Machine-learning estimates, not calculations

1. α-GaN, pair made of an interstitial Li atom and a Ga self-interstitial (Liᵢ–Gaᵢ): ML-estimated HSE06 (remark: shallow levels aren't counted) transition level ε(4+/2+) measured from the VBM 1.54 eV
2. baddeleyite-type HfO₂, pair made of an interstitial K atom and a Si-for-Hf substitution (Kᵢ–Si_Hf): estimated HSE06 (remark: shallow levels aren't counted) transition level ε(0/-) measured from the VBM 4.69 eV
3. 3C-SiC (F4̄3m, #216), pair made of a S-for-Si substitution and a Ge-for-Si substitution (SSi–GeSi): estimated HSE06 (remark: shallow levels aren't counted) transition level ε(+/0) measured from the VBM 2.08 eV
4. α-quartz SiO2 (P3221), F on O's site next to interstitial K: surrogate HSE06 (remark: shallow levels aren't counted) transition level ε(2+/0) measured from the VBM 3.86 eV
5. m-ZrO₂, pair made of an interstitial Na atom and a Nb-for-Zr substitution (Naᵢ–Nb_Zr): ML-predicted HSE06 (remark: shallow levels aren't counted) transition level ε(2+/+) measured from the VBM 3.57 eV
6. α-Al₂O₃, pair made of an O vacancy and a W-for-Al substitution (VO–WAl): estimated HSE06 (remark: shallow levels aren't counted) transition level ε(-/2-) measured from the VBM 7.02 eV
7. β-Si₃N₄, pair made of an interstitial C atom and a Sr-for-Si substitution (Cᵢ–Sr_Si): ML-HSE06 (remark: shallow levels aren't counted) transition level ε(2-/4-) measured from the VBM 4.9 eV
8. wurtzite AlN, pair made of an interstitial O atom and an In-for-Al substitution (Oᵢ–In_Al): ML-predicted HSE06 (remark: shallow levels aren't counted) transition level ε(+/0) measured from the VBM 0.48 eV